Surrogate-model predictions

SiC (P63mc), Ta migration by the vacancy mechanism, 4H, on Si's site, paired with a vacancy of Si, charge 0 | surrogate HSE06 | migration barrier 5.19 eV
α-quartz GeO2, Sb interstitial migration, +5 charge state | ML-HSE06 | migration barrier 1.53 eV
rutile O2Ti, Pd interstitial migration, +3 charge state | surrogate r2SCAN | migration barrier 0.94 eV
Pt, migration of the Re_Pt–v_Pt pair | ML-predicted r2SCAN | migration barrier 1.67 eV
β-Ga2O3, C interstitial migration, +2 charge state | ML-r2SCAN | migration barrier 1.17 eV